Crystal & Symmetry & System & Method & Remark & Result \\
\hline
YPd3AuB & P6/mmm & - & ML-DFT (r2SCAN) & - & colour CIELAB (L*) 79.3 \\
orthorhombic Cs$_{3}$KS$_{2}$ & Ibam & interstitial H (H$_\text{i}$) & ML-r²SCAN with HSE06 band edges & further charges may be stable & transition level below conduction band (+1/0) 1.02 eV \\
Ni2GaSn3 & C2221 & - & ML-DFT (r2SCAN) & - & cohesive energy 3.81 eV/atom \\
trigonal MgY$_{2}$S$_{3}$ & P$\bar{3}$m1 & - & ML-DFT (r2SCAN) & - & rms Fermi velocity 5.60 ×10⁵ m/s \\
La2Si & Cmcm & - & ML-DFT (r2SCAN) & - & unscreened plasma energy of free electrons 2.45 eV \\
trigonal Ce$_{2}$N$_{2}$S & P$\bar{3}$m1 & - & ML-DFT (r2SCAN) & - & lead of parallel spins over the best other order -6 meV per magnetic atom \\
monoclinic K$_{4}$Al$_{2}$O$_{5}$ & P2$_{1}$/c & for T = 300 K & ML-r²SCAN+U & - & heat capacity weighted anharmonic linewidth percent of frequency 4.56 \\
Y2GeWO8 & I-4 & - & ML-DFT (r2SCAN) & - & longitudinal sound speed 5.65 km/s \\
triclinic Ba$_{3}$Sr$_{5}$Cu$_{5}$Co$_{3}$O$_{24}$ & P1 & - & ML-r²SCAN+U & - & net magnetic moment 0.037 μB per atom \\
tetragonal Y$_{5}$Cu$_{2}$Zn & I4/mcm & - & ML-DFT (r2SCAN) & - & mean field temperature 21.0 K \\
monoclinic Ba$_{3}$Pd$_{2}$Bi$_{2}$Sb$_{2}$ & C2/m & - & ML-r²SCAN+rVV10 & - & Young's modulus 51 GPa \\
tetragonal InOsWO$_{6}$ & P4$_{2}$nm & - & ML-DFT (r2SCAN) & - & distance to the next valence band of its spin 0.006 eV \\